# Approximate values from a learned model (not simulated directly)

When the AlAs1−xSbx (x = 0.4375)/In0.0625Al0.5Ga0.4375As heterojunction, (110) orientation, at the in-plane lattice constant of MgS0.5Se0.5 is calculated with ML-HSE06 + spin-orbit coupling (remark: this method failed a lab check), the hole barrier from the first layer into the second is 0.29 eV.